Estimates, from a fitted model

# ML-estimated electron affinity EA [eV]; ML-estimated forbidden gap [electron-volts]; ML-estimated modulus of elasticity [GPa]; ML-estimated volume per atom [Å³/atom]
Ge0.98Si0.02O2: 5.64 4.87 125 12.1
Rb5Na6Cd2Sb5: 2.01 0.92 23.4 36
Ne0.97Mn0.03: -0.22 15.67 5.2 18.1
BaAg2GeTe4: 4.26 0.93 33.3 32
BaSiBi8S24Pb9: 4.02 1.07 45.2 26
Cs3Nb2O11: 1.38 3.68 32.0 19.0
FeI3: 4.25 2.65 20.1 36
KNiH3: 2.11 1.92 75 10.3